| Crystal | Space group | System | Functional | Remark | Result |
|---|---|---|---|---|---|
| Ni$_2$B/BAs (110) Schottky contact | - | - | ML-r²SCAN | - | interfacial energy γ 1.6 J/m² |
| CaMg2Tl4Si2P10 | I-42m | (110) surface | ML-r2SCAN+rVV10 | - | surface energy per unit area 0.7 J/m² |
| Sr$_2$MgAg$_3$Sb$_4$ | P$\bar{4}$m2, no. 115 | - | ML-r2SCAN+rVV10 | - | bare plasma frequency ω$_{pl}$ 4.4 eV |
| BaAu3Ag2 | P6/mmm | - | ML-r²SCAN | - | electrical resistivity at 300 K 19 micro-ohm cm |
| SrTiO3/AgTaO3 on SrTiO3(001) | - | - | an ML model of a dielectric-dependent hybrid with spin–orbit coupling | this method failed a lab check | valence-band edge of SrTiO$_3$ above that of AgTaO$_3$ -0.3 eV |
| ScTiRhPd | F$\bar{4}$3m, no. 216 | - | ML-r²SCAN | - | heat of formation -0.8 eV/atom |
| GaSb/Hg0.375Cd0.625S0.625Te0.375 on InAs(110) | - | - | ML-HSE06 with spin–orbit coupling | this method failed a lab check | conduction-band edge of Hg$_{0.375}$Cd$_{0.625}$S$_{0.625}$Te$_{0.375}$ above that of GaSb -0.8 eV |
| CaSc$_6$Ag$_2$Ir$_{12}$Au$_3$ | P4/nmm, no. 129 | - | ML-r²SCAN | - | bare plasma frequency ω$_{pl}$ 4.4 eV |